Surrogate-model predictions for real and hypothetical materials (not calculations).

ML-r2SCAN+rVV10 run on SnF4 bilayer (remark: this method failed a lab check) finished: separation energy per unit area = 0.47 J/m²
ML-r2SCAN run on MgV2O6 (Pbcn) finished: ε(0) = 23
ML-r2SCAN run on Mo2Ir9Sb3 (P4/mmm) finished: B0 = 163 GPa
ML-r2SCAN run on MoPt6Zn (P4/mmm) finished: predicted band gap = 0.0 eV
ML-r2SCAN run on amorphous W53Zr47 alloy (at.%) (remark: a learned potential made the glass) finished: formation energy E_f = 0.3 eV per atom
ML-r2SCAN+rVV10 run on Rb2TaCuWS7 (R3, rhombohedral) finished: shear elastic modulus = 8 GPa
ML-r2SCAN+rVV10 with HSE06 band edges run on Ca2SiSe4 (P21/m), Se vacancy (remark: further charges may be stable) finished: (0/+) thermodynamic transition level above the valence band edge = 1.0 eV
ML-r2SCAN run on LaCaB3O7 (Cmme, orthorhombic) finished: hole effective mass = 2.4 m_0
ML-r2SCAN with HSE06 band edges run on CaCl2F8 (I422, tetragonal), point defect Va_Ca, defect formation energy minimized over growth conditions (remark: further charges may be stable) finished: formation energy ΔEf with the Fermi level at the center of the bandgap = 0.6 eV
ML-r2SCAN+rVV10 run on Ba4AlO4 (P42/nmc) finished: plasma frequency = 1.7 eV
an ML model of a dielectric-dependent hybrid+SOC run on β-Al0.25In0.25Ga1.5O3/β-In0.25Ga1.75O3 heterojunction on a (010) β-Al0.5Ga1.5O3 substrate (remark: this method failed a lab check) finished: conduction-band edge of β-In0.25Ga1.75O3 above that of β-Al0.25In0.25Ga1.5O3 = -0.2 eV
ML-r2SCAN run on Ca (Im-3m), dilute Sn solute finished: enthalpy of solution from the pure element = -1.4 eV